Machine-learning estimates, not calculations

| Crystal | Method | Remark | Interfacial work of separation [J/m2] |
|---|---|---|---|
| cubic Ca(100)/B2 NdCd(110) | estimated r²SCAN+rVV10 | - | 1.27 |
| α-cristobalite-type SiO2(101)/Ga(010) interface | estimated r²SCAN+rVV10 | this method failed a lab check: a work of adhesion's change between two substrates | 0.24 |
| Cu3Au(111) on Nb2C(0001) (anti-CdI2 structure) | estimated r²SCAN+rVV10 | this method has passed no lab check, and failed one on pairs that react | 4.07 |
| P42/nmc HgI2(001) on I4/mmm Na2HgO2(110) | estimated r²SCAN+rVV10 | - | 0.22 |
| orthorhombic PtGe2(110)/cubic LuRh2(110) | estimated r²SCAN+rVV10 | - | 3.37 |
| P-Ti3AlC(100)/cubic AlP(110) | estimated r²SCAN+rVV10 | this method failed a lab check: work of separation | 1.88 |
| orthorhombic LaRh(111)/delafossite PtCoO2(0001) | estimated r²SCAN+rVV10 | - | 4.7 |
| B-terminated TaB2(0001)/Pt(111) interface | estimated r²SCAN+rVV10 | this method has passed no lab check, and failed one on pairs that react | 3.69 |
| cubic CeO2(111)/trigonal Tm2O2S(0001) | estimated r²SCAN+rVV10 | - | 2.12 |
| Y-terminated YB2(11−21)/Co(0001) interface | estimated r²SCAN+rVV10 | this method has passed no lab check, and failed one on pairs that react | 2.34 |
| monoclinic CuAl(10-1)/L12-ordered CuAu3(100) | estimated r²SCAN+rVV10 | - | 3.12 |
| P63/mcm Hf5Si3(10-11) on R-3m RbSmO2(0001) | estimated r²SCAN+rVV10 | this method failed a lab check: work of separation | 0.45 |